Compound & Space group & System & Functional & Remark & Result \\
\hline
Cu$_2$CoGeS$_4$ & No. 4 & - & ML-r²SCAN & - & rigidity modulus 36 GPa \\
crystalline Nb$_3$Ca/HfSiO$_4$ & - & - & ML-r²SCAN & a learned potential made the glass; this method failed a lab check & EWF 3.7 eV \\
SrZnPdF$_6$ & No. 1 & Pd-site vacancy & ML-r²SCAN with HSE06 band edges & further charges may be stable & (−1/0) defect level above the top of the valence band 1.3 eV \\
amorphous SiO2/HfO2 with an oxide layer of 75% W and 25% Mg & - & - & ML-r²SCAN & a learned potential made the glass; this method failed a lab check; the HfO2 is largely crystalline & threshold-voltage change (ΔV$_{TH}$) -0.19 V \\
amorphous Al$_{0.94}$Ti$_{0.06}$O$_{1.19}$N$_{0.23}$ & - & - & ML-r²SCAN+rVV10 & a learned potential made the glass & mass density 3.2 g/cm³ \\
SiGe$_3$/Zr$_x$Si$_{1-x}$O$_2$ (x = 0.7) interface & - & - & ML-r²SCAN with hybrid band edges, after melting in r²SCAN & this method failed a lab check & electron barrier from SiGe$_3$ into Zr$_{0.7}$Si$_{0.3}$O$_2$ 2.2 eV \\
bilayer YGaI & - & - & ML-r²SCAN+rVV10 & this method failed a lab check & reversible work of separation per unit interface area 0.24 J m⁻² \\
AgScAs$_2$S$_6$ & No. 43 & evaluated at temperature T = 300 K & ML-r²SCAN & - & κ$_{lat}$ without phonon-isotope scattering 0.5 W/m-K \\